# ML estimates for possibly hypothetical materials (not first-principles results)

* Ti₂LuLaO₇ in P2₁: ML-r2SCAN+U hole DOS effective mass 6.5 m_e
* Ga₂BiIrFe₂Ti₂ in P4̄m2: ML-r2SCAN C13 97 GPa
* Ba3Pt8Au in R3m: ML-r2SCAN (ρλ)_max (worst transport axis) 18.2 ×10⁻¹⁶ Ω m²
* SrMo4As2 in P42/mnm: ML-r2SCAN Debye-averaged speed of sound 3.20 km s⁻¹
* VCuGa2 in P4/mmm: ML-r2SCAN C12 86 GPa
* Ca2MgAl4Zn2 in C2/m: ML-r2SCAN density 3.06 g/cm3
* LaAgSi₂O₇ in C2, absolute temperature 300 K: ML-r2SCAN phonon thermal diffusivity 1.46 mm²/s
* AlGa₅Sb in P4/mmm: ML-r2SCAN figure of merit ρλ along the optimal transport axis 8.2 ×10⁻¹⁶ Ω m²